Predictions of a model fitted to DFT (not simulated directly):

[ML-r²SCAN+U] rubidium sodium nickel fluoride Rb₂NaNi₂F₇ (I4/mmm, tetragonal), (1 1 0) facet, from the bulk band edges: ionization potential (IP) = 7.4 eV